Machine-learning estimates, not calculations

compound; theory; remark; result
scheelite-type SrZnF4(112) covered by trigonal La2O3(0001); ML-predicted r2SCAN+rVV10; -; ideal work of separation (W_sep) 1.5 J/m2
Al-terminated 211 MAX-structured Nb2AlC(0001)/Rh(111) interface; ML-predicted r2SCAN+rVV10; this method has passed no lab check, and failed one on pairs that react; separation work 5.2 J/m2
tetragonal AgAlSe2(101) covered by body-centered cubic Nb(110); ML-predicted r2SCAN+rVV10; this method failed a lab check: work of separation; ideal work of separation (W_sep) 2.3 J/m2
tetragonal SnO2(110) covered by tetragonal Ta2Se(001); ML-predicted r2SCAN+rVV10; this method failed a lab check: work of separation; ideal work of separation (W_sep) 0.6 J/m2